Bi4P2O11 (P21/c) | ML-r2SCAN+U | B0: 61 GPa
Mo5B3 (I4/mcm) | ML-DFT-PBEsol | B0: 314 GPa
TiCoCs2S4 (No. 70) | ML-DFT (r2SCAN) | B0: 18 GPa
Nb3B8 (No. 69) | ML-DFT (r2SCAN) | B0: 279 GPa
Nb16SnBa7O48 (No. 42) | ML-DFT (r2SCAN) | B0: 98 GPa
Ga5Ru6Re (No. 65) | ML-DFT (r2SCAN) | B0: 247 GPa
AlRhTh (No. 189) | ML-DFT (r2SCAN) | B0: 123 GPa
GaPt6Nb (No. 123) | ML-DFT (r2SCAN) | B0: 251 GPa
Pb2SnBa (No. 123) | ML-DFT (r2SCAN) | B0: 38 GPa
Ac7NdO8Te4 (No. 82) | ML-r2SCAN+rVV10 | B0: 73 GPa
Ru4Si (No. 2) | ML-DFT (r2SCAN) | B0: 296 GPa
SnZn11Mg (No. 12) | ML-DFT (r2SCAN) | B0: 74 GPa
ZnAl4P2Se4 (C222) | ML-DFT (r2SCAN) | B0: 60 GPa
CrGd6Si4SeS14 (No. 119) | ML-DFT (r2SCAN) | B0: 65 GPa
NiCo2Sc (No. 123) | ML-DFT (r2SCAN) | B0: 143 GPa
MoAs2O8 (No. 4) | ML-DFT (r2SCAN) | B0: 33 GPa
NiRb2Se3 (No. 139) | ML-DFT (r2SCAN) | B0: 23 GPa
Sn7Mn6Sc (No. 160) | ML-DFT (r2SCAN) | B0: 58 GPa
SnPd4Mn (No. 12) | ML-DFT (r2SCAN) | B0: 151 GPa
Ti10Zr7Y8N26 (No. 69) | ML-DFT (r2SCAN) | B0: 221 GPa
Si2Sn6BiRh11 (P4/mmm) | ML-DFT (r2SCAN) | B0: 172 GPa
Ga8Co9As2 (No. 2) | ML-DFT (r2SCAN) | B0: 144 GPa
WInU3Cl7O10 (No. 156) | ML-DFT (r2SCAN) | B0: 30 GPa
MnMo14Ga (Cmmm) | ML-DFT (r2SCAN) | B0: 241 GPa
CeIr2O6 (C2/c) | ML-r2SCAN+rVV10 | B0: 190 GPa
ordered In0.5Al0.5F2 (No. 62) | ML-r2SCAN+rVV10 | B0: 46 GPa
In2Ta (No. 70) | ML-DFT (r2SCAN) | B0: 106 GPa
BiAcO2Te (I4mm) | ML-r2SCAN+rVV10 | B0: 73 GPa
Ca8P5Se (No. 82) | ML-r2SCAN+rVV10 | B0: 53 GPa
AlS3C3N3 (No. 18) | ML-r2SCAN+rVV10 | B0: 14 GPa
Ta24Gd11Rh (No. 166) | ML-DFT (r2SCAN) | B0: 112 GPa
Co5RuAl6 (Cmmm) | ML-DFT (r2SCAN) | B0: 190 GPa